Predictions of a model fitted to DFT for materials that may not exist

ML-r2SCAN predicts that PdDy6Al7Ge2Si9 (space group Amm2) has a ΔEf of -0.57 eV per atom.